Estimates from a network trained on simulations for possibly hypothetical materials:

1. Mg3(TeO3)2At2 (C2/m): ML-r²SCAN+rVV10 shifted to the HSE06 gap direct absorption at 589 nm 0 per μm
2. Ba7Bi2Se10 (C2): ML-r²SCAN+rVV10 Young's modulus 51 GPa
3. Sr3ZnTiMoO9 (P63mc), at 300 K: ML-r²SCAN lattice thermal conductivity 1.6 W/(m K)
4. RuPtAu (P4/nmm): ML-r²SCAN resistivity times mean free path 8 ×10⁻¹⁶ Ω m²
5. LiYSe2 (R-3m): ML-r²SCAN+rVV10 density 4.6 g/cm³
6. NaAlF6 (P21/c): ML-r²SCAN shifted to the HSE06 gap refractive index at 589 nm 1.4
7. CFePt2 (I4/mmm): ML-r²SCAN elastic constant (C33) 419 GPa
8. SrCoWSi2 (Cmmm): ML-r²SCAN elastic constant (C13) 59 GPa
9. Mg2Pd2Au7 (Immm): ML-r²SCAN predicted band gap with spin-orbit coupling 0.0 eV
10. C6H14Sb2I8N2O4S2 (P21): ML-r²SCAN+SOC conduction spin splitting 14 meV
11. Zn3SiO5 (P4/nmm), interstitial O: ML-DD-RSH-CAM (remark: further charges may be stable) transition level below conduction band (+1/0) 3.5 eV
12. Sc3PtZr2 (Cmmm): ML-r²SCAN sunlight absorbed by an opaque piece 40 %